hexagonal ReU3O6Cl3(21-30) surface [P63/m] / ML-r²SCAN+rVV10 / IP: 4.37 eV
tetragonal ordered Hg0.25Mg0.75Te(001) surface [I-42m] / ML-DFT (r2SCAN) / IP: 5.98 eV
tetragonal AgLiSrCl4(211) surface [I-4] / ML-r²SCAN+rVV10 / IP: 6.62 eV
Nb2ZnGaAu3Se11 [Cm], (20-1) surface / ML-r²SCAN+rVV10 / IP: 5.45 eV